# Neural-network predictions for materials that may not exist

Within ML-r²SCAN shifted to the HSE06 gap, LaH3F6 [R3m] is found to have a real part of the complex refractive index at 589 nm of 1.41.
Within ML-r²SCAN shifted to the HSE06 gap, Sr10BF26 [Imm2] is found to have a real part of the complex refractive index at 589 nm of 1.59.
Within ML-r²SCAN+rVV10 shifted to the HSE06 gap, Br18H20Cl6N2As2 [P-1] is found to have a real part of the complex refractive index at 589 nm of 2.09.
Na2Li2Sn [Pna21] was studied in ML-r²SCAN shifted to the HSE06 gap + spin-orbit coupling, where its real part of the complex refractive index at 589 nm equals 3.69.
KLa2Cl7 [Cmmm] was studied in ML-r²SCAN+rVV10 shifted to the HSE06 gap, where its real part of the complex refractive index at 589 nm equals 1.77.
CuMg2V2O8 [P21/c] was studied in ML-r²SCAN shifted to the HSE06 gap, where its real part of the complex refractive index at 589 nm equals 2.04.
SrLi2S2 [Fddd] was studied in ML-r²SCAN shifted to the HSE06 gap, where its real part of the complex refractive index at 589 nm equals 2.08.
Within ML-r²SCAN+rVV10 shifted to the HSE06 gap, C4H2N2O2SFe2 [P21/c] is found to have a real part of the complex refractive index at 589 nm of 2.39.
Within ML-r²SCAN shifted to the HSE06 gap, Fr3AcNb2O8 [P-3m1] is found to have a real part of the complex refractive index at 589 nm of 1.85.
Fr3Cr2H9 [P63/mmc] was studied in ML-r²SCAN shifted to the HSE06 gap, where its real part of the complex refractive index at 589 nm equals 1.81.
Within ML-r²SCAN+rVV10 shifted to the HSE06 gap, cobalt(II) bromide (CoBr2) [I-42d] is found to have a real part of the complex refractive index at 589 nm of 1.94.
Within ML-r²SCAN+rVV10 shifted to the HSE06 gap, C16H6N8Zn2 [C2/c] is found to have a real part of the complex refractive index at 589 nm of 1.82.
Ca3GeAs4 [Pnma] was studied in ML-r²SCAN+rVV10 shifted to the HSE06 gap, where its real part of the complex refractive index at 589 nm equals 4.25.
Within ML-r²SCAN shifted to the HSE06 gap, Ti17Ni2GeO40 [P1] is found to have a real part of the complex refractive index at 589 nm of 2.68.
MgBi4Co6O16 [Cm] was studied in ML-r²SCAN+U shifted to the HSE06 gap, where its real part of the complex refractive index at 589 nm equals 2.61.
NiV2O6 [Amm2] was studied in ML-r²SCAN shifted to the HSE06 gap, where its real part of the complex refractive index at 589 nm equals 2.19.
Within ML-r²SCAN shifted to the HSE06 gap + spin-orbit coupling, Ba2Sc2O2Se3 [C2/m] is found to have a real part of the complex refractive index at 589 nm of 2.43.
Ag2Nb4O11 [Cc] was studied in ML-r²SCAN shifted to the HSE06 gap, where its real part of the complex refractive index at 589 nm equals 2.41.
K3Cr2O6F3 [P63/mmc] was studied in ML-r²SCAN shifted to the HSE06 gap, where its real part of the complex refractive index at 589 nm equals 1.84.
Within ML-r²SCAN+rVV10 shifted to the HSE06 gap, Pt3(SeO3)2I2 [P21] is found to have a real part of the complex refractive index at 589 nm of 2.81.
PbMg2Cl6 [P-31m] was studied in ML-r²SCAN+rVV10 shifted to the HSE06 gap, where its real part of the complex refractive index at 589 nm equals 1.88.
Within ML-r²SCAN+U shifted to the HSE06 gap, Na2Mn2Si2O7 [P21/c] is found to have a real part of the complex refractive index at 589 nm of 1.65.
RbPaV2O8 [P-3m1] was studied in ML-r²SCAN shifted to the HSE06 gap, where its real part of the complex refractive index at 589 nm equals 1.88.
C13H13BrO3S [P-1] was studied in ML-r²SCAN+rVV10 shifted to the HSE06 gap, where its real part of the complex refractive index at 589 nm equals 1.82.